Estimates for ideal, clean interfaces

At the ML-estimated r2SCAN+rVV10 level, tetragonal AgLaOS(102) deposited on orthorhombic calcium chloride (010) shows a work of separation W_sep of 0.71 J/m2. According to ML-estimated r2SCAN+rVV10, cubic ScPt3(111) deposited on ε-ZnO2H2(010) (remark: this method failed a lab check: work of separation) has a work of separation W_sep of 1.6 J/m2.